## a-Ga0.5In0.32Ca0.18O1.41
ML-r2SCAN results
remark: a learned potential made the glass
static relative permittivity: 13.1

## a-SiGeOxNy (Si:Ge = 93:7, O:N = 80:20)
ML-r2SCAN results
remark: a learned potential made the glass
static relative permittivity: 4.78

## a-SiAlOxNy (Si:Al = 64:36, O:N = 52:48)
ML-r2SCAN results
remark: a learned potential made the glass
static relative permittivity: 7.7

## amorphous Ta39La34Nb27 oxide
ML-r2SCAN results
remark: a learned potential made the glass
static relative permittivity: 20.7

## a-BMgYOxNy (B:Mg:Y = 63:26:11, O:N = 41:59)
ML-r2SCAN results
remark: a learned potential made the glass
static relative permittivity: 9.0

## a-In0.84Hf0.16O1.58
ML-r2SCAN results
remark: a learned potential made the glass
static relative permittivity: 17.1

## a-AlBSiOxNy (Al:B:Si = 54:32:14, O:N = 54:46)
ML-r2SCAN results
remark: a learned potential made the glass
static relative permittivity: 7.7

## a-SiAlOxNy (Si:Al = 63:37, O:N = 64:36)
ML-r2SCAN results
remark: a learned potential made the glass
static relative permittivity: 7.12

## a-Sc0.59Si0.41O1.705
ML-r2SCAN results
remark: a learned potential made the glass
static relative permittivity: 11.5

## a-Lu0.43Ge0.29Ca0.28O1.505
ML-r2SCAN results
remark: a learned potential made the glass
static relative permittivity: 12.7

## a-Sc0.48N0.52 (density 2.652 g/cm³)
ML-r2SCAN results
remark: a learned potential made the glass
static relative permittivity: 18.5

## a-Si-N-C-H (29 at.% N, 12 at.% C and 10 at.% H, balance Si, density 2.604 g/cm³)
ML-r2SCAN results
remark: a learned potential made the glass
static relative permittivity: 10.5

## a-B0.73Si0.27O1.635
ML-r2SCAN results
remark: a learned potential made the glass
static relative permittivity: 3.64

## amorphous In48Ag27Ge25 oxide
ML-r2SCAN results
remark: a learned potential made the glass
static relative permittivity: 14.6

## amorphous Si57H32O11 at 1.941 g/cm³
ML-r2SCAN results
remark: a learned potential made the glass
static relative permittivity: 8.7

## amorphous Zn45Si27W18Ga10 oxide
ML-r2SCAN results
remark: a learned potential made the glass
static relative permittivity: 9.0

## amorphous BaO-ZrO2 (molar ratio 81:19)
ML-r2SCAN results
remark: a learned potential made the glass
static relative permittivity: 17.7

## amorphous Zn71In19W10 oxide
ML-r2SCAN results
remark: a learned potential made the glass
static relative permittivity: 15.2

## amorphous Al55Hf29Cu16 oxynitride with 42% N
ML-r2SCAN results
remark: a learned potential made the glass
static relative permittivity: 14.3

## a-Sn0.62Si0.27Zn0.11O1.89
ML-r2SCAN results
remark: a learned potential made the glass
static relative permittivity: 11.3

## amorphous Ba51Nb26Al18Si5 oxide
ML-r2SCAN results
remark: a learned potential made the glass
static relative permittivity: 13.5

## a-Ta0.64B0.29Zr0.07O2.175
ML-r2SCAN results
remark: a learned potential made the glass
static relative permittivity: 14.3

## a-Zr0.84Ta0.16O2.08
ML-r2SCAN results
remark: a learned potential made the glass
static relative permittivity: 23.6

## a-Ge0.86Al0.08P0.06O1.99
ML-r2SCAN results
remark: a learned potential made the glass
static relative permittivity: 5.70